Surrogate-model predictions

At the ML-r2SCAN level, As_int in the 0 charge state in SiO2 (α-quartz) shows an activation energy for migration of 0.72 eV.

According to estimated HSE06, the N_O-Na_Zn pair in crystalline InGaZnO4, with Ga and Zn ordered in rows has a binding energy (attraction positive) for N_O(0) + Na_Zn(-1) → N_O–Na_Zn(-1) of -0.16 eV.

At the ML-HSE06 level, Y on Zn's site next to interstitial H in wurtzite ZnO shows a Fermi-level-dependent binding energy at the valence band's top of -0.4 eV.

According to ML-estimated HSE06, Ga on C's site next to P on C's site in C [Fd-3m] (remark: shallow levels aren't counted) has a charge transition level (+2/+1) below the conduction band minimum of 5.27 eV.

At the ML-HSE06 level, Na on Hf's site next to interstitial F in monoclinic HfO2 [P21/c] shows a reaction energy gain for Na_Hf(-1) + F_i(0) → Na_Hf–F_i(-1) of 1.61 eV.

According to estimated HSE06, a C atom occupying a Si site next to a Na_i interstitial in 4H-SiC has a binding energy (attraction positive) for C_Si(0) + Na_i(+1) → C_Si–Na_i(+1) of 0.33 eV.

According to ML-predicted HSE06, Sc on the Zn site paired with a Zn vacancy [-1] in ZnSe (zinc-blende) has a migration barrier of 1.48 eV.

At the ML-estimated HSE06 level, a single Ga atom replacing Al adjacent to Li occupying one Al site in α-Al2O3 [R-3c] shows a binding energy of the complex formed via Ga_Al(0) + Li_Al(+1) → Ga_Al–Li_Al(+1) of 0.05 eV.